Neither calculated nor measured, every value below is a machine-learned model's estimate of what the named method would find. Some random noise has been added.

As for the Pt_i defect at the interface of SiGe(001) with an overlayer of Au (remark: an idealized interface), the best-site segregation energy (interface minus semiconductor interior) with surrogate r2SCAN comes out at about -1.1 eV.
In the case of one vanadium atom in place of a host Al atom with P occupying one Al site as its nearest neighbour in rhombohedral LaAlO3, the pair binding energy (energy of the isolated neutral defects minus that of the neutral pair) from surrogate HSE06 is 0.98 eV.
Property: pair binding energy (neutral charge states, negative if unbound); system: the Ti monovacancy as a nearest neighbour of the Ge_Sr substitutional defect in tetragonal SrTiO3; surrogate HSE06 value: about 6.0 eV.
Entry for an extra Ta atom between lattice sites paired with the vanadium-on-Si substitution at nearest-neighbour distance in 4H-SiC: surrogate HSE06 pair stabilization energy (energy saved by combining two neutral defects into a neutral complex) = 2.44 eV.
System: Ni substituting for Ge immediately neighbouring an extra C atom between lattice sites in germanium; functional: surrogate HSE06; binding energy (drop in energy from two distant neutral defects to one neutral pair): 1.73 eV.
Using surrogate r2SCAN, we find that the interfacial segregation energy for the Mo_i defect sitting between the ZrNi2Ga film and the Ge(110) surface (remark: an idealized interface) is -3.7 eV.
Question: For SiGe, ordered as zinc blende (the real alloy is random) with the Hf_i defect sitting right next to substitutional Ga on the Ge site, what is the binding energy (drop in energy from two distant neutral defects to one neutral pair) in surrogate HSE06? Answer: 1.2 eV.
The table lists the surrogate r2SCAN relaxed adhesion energy (work per area to split the interface, minimized over which surface keeps the impurity) for Li(110) on α-silicon nitride-type Si3N4(0001) with 8.7 O atoms per square nanometre trapped beneath the film (remark: not checked against measurements) as 0.55 J/m².
When Au substituting for Ge as a nearest neighbour of substitutional Sr on the Si site in SiGe, ordered as zinc blende (the real alloy is random) is treated with surrogate HSE06, the neutral complex binding energy is 1.7 eV.
Based on surrogate HSE06, the binding energy (energy released when two neutral defects form a neutral pair) for the H_Sb substitutional defect adjacent to Cr on the Ga sublattice in GaSb is estimated at 1.35 eV.
Turning to RuAl(110) on WC-ended ζ-Fe2N-type W2C(110) with N at a coverage of 0.75 ML between them (remark: not checked against measurements), the surrogate r2SCAN interfacial work of separation (both surfaces relaxed, impurity retained by the one that binds it more strongly) amounts to about 1.79 J/m².
Surrogate HSE06 binding energy (neutral pair relative to its separate neutral parts, positive if bound) for an interstitial Ti atom paired with Ti on the Ge sublattice at nearest-neighbour distance in germanium: 1.7 eV.
Surrogate HSE06 puts the defect-pair binding energy (all species neutral, positive for attraction) for the Cu interstitial directly beside La occupying one Ge site in germanium at 1.8 eV.
Estimated binding energy (cost of moving the two defects far apart, all species neutral) for the 1NN complex of F at a site normally held by Si with Nb at an interstitial site in silicon (surrogate HSE06): 2.73 eV.
The surrogate r2SCAN number for the best-site segregation energy of the Pt interstitial where Yb3Ge5 meets SiGe(001) (remark: an idealized interface) is -3.2 eV.
